Surrogate-model predictions

* monoclinic MoTe2(001) on top of AgI(110): ML-r2SCAN+rVV10 (remark: this method failed a lab check: work of separation) work of separation W_sep 0.2 J/m2
* Fm-3m Ar(110) on P2/c InNbO4(110): ML-r2SCAN+rVV10 work of separation W_sep 0.21 J/m2
* PtSn(10-11) on top of Zn2SnO4(001) [spinel (100)]: ML-r2SCAN+rVV10 (remark: this method failed a lab check: work of separation) work of separation W_sep 1.64 J/m2
* TlInS2(0001) on top of cubic ZnS(111)A: ML-r2SCAN+rVV10 work of separation W_sep 0.29 J/m2